| Crystal | Symmetry | System | Theory | Remark | Result |
|---|---|---|---|---|---|
| PtCo14Ge | P4/mmm | (101) surface | ML-r2SCAN | - | r2SCAN-calculated nitrogen adsorption energy ΔE_N -0.53 eV |
| a-AlCaBOxNy (Al:Ca:B = 67:17:16, O:N = 93:7) | - | - | ML-r2SCAN with HSE06's shift | a learned potential made the glass; this method failed a lab check | estimated band gap energy by the Tauc method 5.55 eV |
| LaHf in contact with HfO2 | - | - | ML-r2SCAN | a learned potential made the glass; this method failed a lab check | WF_eff 3.30 eV |
| Ba3Sr8Ca | P-31m | - | ML-r2SCAN | - | formation energy 0.03 eV/atom |
| a-La0.44Al0.33Si0.23O1.615 | - | - | an ML model of a learned potential | - | ρ 4.50 g/cm3 |
| Li3Np4O12 | P1 | - | ML-r2SCAN and HSE06 | - | electronic part of the relative permittivity (εel) 4.48 |
| NaYSnN2 | P6_3mc | - | ML-r2SCAN+rVV10 | - | estimated band gap 1.59 eV |
| Ag2SiTe3 | Cmc2_1 | (010) face | ML-r2SCAN | - | specific surface energy 0.21 J m⁻² |